Machine-learning estimates (not simulated directly).

Formula & Space group & System & Theory & Lattice thermal conductivity without isotope scattering [W/(m·K)] \\
\hline
La2EuSe4 & I-42d & at 300 K & ML-r2SCAN & 1.50 \\
Mg$_{13}$HgSb$_6$SeO$_{28}$ & P$\bar{1}$ & at a temperature of 300 K & ML-r2SCAN & 5.8 \\